1. Co2Pt3Rh2Au2 (space group R-3m, No. 166): ML-r²SCAN imaginary part of the dielectric function at 633 nm 23.3
2. SrCo3B2 (space group P6/mmm, No. 191): ML-r²SCAN imaginary part of the dielectric function at 633 nm 16.6
3. La8Zn2Sn (space group C2/m, No. 12): ML-r²SCAN imaginary part of the dielectric function at 633 nm 23.2
4. CaTi2As2P2 (space group Pnma, No. 62): ML-r²SCAN imaginary part of the dielectric function at 633 nm 16.2